Surrogate-model predictions for possibly hypothetical materials

## LaRh5Sb2 (#71)
ML-r²SCAN results
reflectance (550 nm): 58.3 %

## Sc2SN (P63/mmc)
ML-r²SCAN results
reflectance (550 nm): 28.9 %